A fitted model's guesses for known or invented materials (not simulated directly).

We ran ML-r2SCAN+rVV10 shifted to the HSE06 gap on Pb11H14AuCl4AsOS (P-1) and found that its predicted blueshift of the absorption onset from the bandgap is 0.197 eV.
When YScZrIr2 (I-4m2) is calculated with ML-DFT (r2SCAN), the visible light transmission (VLT) through a 10 nm film is 26.7 %.